These calculated values have been blurred a little, so none is exact

According to approximate r2SCAN, vacancy-assisted diffusion of substitutional P on N sites in rock-salt zirconium mononitride (Fm-3m, #225) has a three-dimensional migration energy of 4.22 eV.